1. Mo host with Zn solute at T = 800 K: ML-r2SCAN free energy of segregation to grain boundaries -0.5 eV